Estimates from a network trained on simulations for possibly hypothetical materials (not calculations):

ML-r2SCAN+rVV10 run on CaCsPO4 [#11] finished: conduction-band effective mass = 0.50 mₑ
ML-r2SCAN+rVV10 with HSE06 band edges run on OsSi(100)/cubic ZnS(110) heterostructure finished: E_v(OsSi) - E_v(ZnS) = 1.63 eV
ML-r2SCAN+U+rVV10 run on V8BaF20 [#6] finished: free-carrier plasma frequency = 0.27 eV
ML-r2SCAN on a learned potential's paths run on Pd2Ti4C [#227], C diffusion via vacancies, path: the easiest finished: barrier height for migration = 3.23 eV
ML-HSE06 + SOC run on In0.25Ga0.75As0.3125Sb0.6875/MgS0.1875Se0.75Te0.0625 heterojunction, strained to GaSb (001) (remark: this method failed a lab check) finished: E_v(In0.25Ga0.75As0.3125Sb0.6875) - E_v(MgS0.1875Se0.75Te0.0625) = 1.96 eV
ML-DFT (r2SCAN) run on Ga12BaSe16 [#8] finished: m_h = 1.58 mₑ
ML-DFT (r2SCAN) run on (31-2) Zr2Y3N4 surface [#12] finished: WF = 2.55 eV
ML-DFT (r2SCAN) run on Ca3Al gate electrode on a-Al2O3 (remark: a learned potential made the glass; this method failed a lab check) finished: eWF = 3.24 eV
ML-DD-r2SCANH with spin-orbit coupling run on HgLi2Br4 [#65] finished: estimated energy band gap = 4.01 eV
ML-DFT (r2SCAN) run on Mg2BSbO6 [#146] finished: ε_∞ = 3.33
an ML model of a calculation of effective masses (r2SCAN on HSE06's structure, without spin-orbit coupling) run on AcTi8Bi7O28 [R-3m] finished: mean hole effective mass m_h* = 2.75 mₑ
ML-r2SCAN+rVV10 run on Fdd2 Y3Ge5(010) on Fm-3m TiC(100) (remark: this method failed a lab check) finished: interface separation energy = 1.66 J m-2
ML-DFT (r2SCAN) run on MgGeTeO6 [R-3c], (10-11) surface finished: E_surf = 1.27 J m-2
ML-DFT (r2SCAN) run on TiV2FeTe3Mo2 [Pm] finished: estimated energy band gap = 0.00 eV
ML-r2SCAN+rVV10 with HSE06 band edges run on RuAl(110) deposited on In2O3(0001) (corundum type) finished: Φ_Bn = -0.53 eV
ML-hybrid DFT (HSE06) run on PbZnCe4K6S12 [#8] finished: estimated energy band gap = 2.52 eV
ML-r2SCAN with HSE06's shift run on amorphous Ni42B26Ti18Al14 oxide (remark: a learned potential made the glass; this method failed a lab check) finished: estimated Tauc gap = 4.19 eV
ML-r2SCAN+rVV10 run on (010) CdZn4S6 surface [#18], from the bulk band edges finished: E_vac − E_VBM = 6.05 eV
ML-DFT (r2SCAN) run on (11-20) W3TaZr2 surface [#164] finished: WF = 4.45 eV
ML-DFT (r2SCAN) run on (10-11) La2O3 surface [#159] finished: E_surf = 0.87 J m-2
ML-DFT (r2SCAN) run on SnZr2Y [#128] finished: free-carrier plasma frequency = 2.67 eV
ML-RPBE run on CSi [F-43m], (110) surface finished: adsorption energy of atomic hydrogen at the GGA-RPBE level = -0.83 eV
ML-DFT (r2SCAN) run on InAuAg6 [#123] finished: estimated energy band gap = 0.00 eV
ML-r2SCAN+rVV10 run on V2Zn2O7 [#12] finished: shear modulus = 37.3 GPa
ML-r2SCAN+rVV10 run on 1L-SnSe in contact with Pt3Sn(111) finished: work per unit area to rigidly separate the interface = 1.59 J m-2
ML-DFT (r2SCAN) run on (001) V2BaO6 surface [#20], from the bulk band edges finished: E_vac − E_VBM = 6.33 eV
ML-DD-RSH-CAM run on WO2Cl2 [#26], S-on-Cl substitution (remark: further charges may be stable) finished: (−1/0) charge transition level above the VBM = 3.39 eV
ML-r2SCAN+rVV10 with HSE06 band edges run on WO8P2 [#12], Cl-on-O substitution, at the defect's most favorable μ limit (remark: further charges may be stable) finished: ΔH_f (E_F = E_VBM + E_g/2) = -0.41 eV
ML-r2SCAN+rVV10 with HSE06 band edges run on Bi2In4S9(001)/K2Te(110) heterostructure finished: E_v(Bi2In4S9) - E_v(K2Te) = -0.47 eV
ML-hybrid DFT (HSE06) run on V8Ir7AsO32 [#1] finished: estimated energy band gap = 0.77 eV
ML-DFT (r2SCAN) run on (001) PbSn3Se5 surface [#4], from the bulk band edges finished: E_vac − E_VBM = 4.88 eV
ML-DFT (r2SCAN) run on Rb2Si3O7 [#166] finished: optical dielectric constant calculated with r2SCAN = 2.78